Surrogate-model predictions

| formula | case | method | pairing energy for (Fe_{Hf}-Zr_{Hf})′′ from Fe_{Hf}′′ + Zr_{Hf}× (positive means attraction) [eV] |
|---|---|---|---|
| baddeleyite-type HfO2 | nearest-neighbor Fe_{Hf}–Zr_{Hf} pair | estimated HSE06 hybrid DFT | 0.06 |